Estimated by a model fitted to DFT

{"formula": "α-Al2O3", "sg": "R-3c", "case": "Cl on O's site next to Ge on Al's site", "xc": "surrogate HSE06", "remark": "shallow levels aren't counted", "transition level above valence band (+2/0) [eV]": 4.91}
{"formula": "polar orthorhombic HfO2", "sg": "Pca21, #29", "case": "pair made of Nb incorporated on the Hf sublattice and Al incorporated on the Hf sublattice", "xc": "surrogate HSE06", "remark": "shallow levels aren't counted", "transition level above valence band (-5/-6) [eV]": 6.03}
{"formula": "monoclinic ZrO2", "sg": "P21/c, #14", "case": "pair made of W incorporated on the Zr sublattice and Ti incorporated on the Zr sublattice", "xc": "estimated HSE06", "remark": "shallow levels aren't counted", "transition level above valence band (+2/+1) [eV]": 3.04}
{"formula": "h-BN", "sg": "P63/mmc, #194", "case": "pair made of a N vacancy and Li incorporated on the B sublattice", "xc": "surrogate HSE06", "remark": "shallow levels aren't counted", "transition level above valence band (+2/+1) [eV]": 0.03}
{"formula": "c-Si", "case": "pair made of the Li interstitial and a substitutional F dopant", "xc": "surrogate HSE06", "remark": "shallow levels aren't counted", "transition level above valence band (+1/0) [eV]": 0.46}
{"formula": "A-La2O3", "case": "pair made of the Co interstitial and C incorporated on the O sublattice", "xc": "ML-predicted HSE06", "remark": "shallow levels aren't counted", "transition level above valence band (+7/+5) [eV]": 2.27}
{"formula": "monoclinic HfZrO4", "sg": "Pc, #7", "case": "pair made of an O vacancy and K incorporated on the Zr sublattice, ordered mixed crystal", "xc": "estimated HSE06", "remark": "shallow levels aren't counted", "transition level above valence band (-2/-3) [eV]": 5}
{"formula": "cubic CaF2", "case": "pair made of Re incorporated on the Ca sublattice and O incorporated on the F sublattice", "xc": "ML-estimated HSE06", "remark": "shallow levels aren't counted", "transition level above valence band (+4/+3) [eV]": 0.78}
{"formula": "wurtzite AlN", "sg": "P63mc", "case": "Mn on Al's site next to Sn on Al's site", "xc": "estimated HSE06", "remark": "shallow levels aren't counted", "transition level above valence band (+3/+2) [eV]": 0.08}
{"formula": "alpha-quartz SiO2", "sg": "P3221", "case": "N on O's site next to interstitial Be", "xc": "ML-HSE06", "remark": "shallow levels aren't counted", "transition level above valence band (+2/+1) [eV]": 0.32}
{"formula": "2H-MoS2", "sg": "P63/mmc", "case": "O on S's site next to interstitial Co", "xc": "ML-estimated HSE06", "remark": "shallow levels aren't counted", "transition level above valence band (+1/0) [eV]": 1.18}
{"formula": "2H-WSe2", "case": "pair made of a W self-interstitial and Ca incorporated on the W sublattice", "xc": "ML-HSE06", "remark": "shallow levels aren't counted", "transition level above valence band (+1/0) [eV]": 0.14}
{"formula": "β-Ga2O3", "sg": "C2/m, #12", "case": "pair made of Si incorporated on the Ga sublattice and Se incorporated on the O sublattice", "xc": "ML-estimated HSE06", "remark": "shallow levels aren't counted", "transition level above valence band (+5/+3) [eV]": 0.5}
{"formula": "4H-SiC", "case": "pair made of the N interstitial and F incorporated on the Si sublattice", "xc": "surrogate HSE06", "remark": "shallow levels aren't counted", "transition level above valence band (0/-1) [eV]": 2.24}
{"formula": "beta-Si3N4", "sg": "P63/m, #176", "case": "pair made of the Cr interstitial and a Si vacancy", "xc": "surrogate HSE06", "remark": "shallow levels aren't counted", "transition level above valence band (-2/-3) [eV]": 3.82}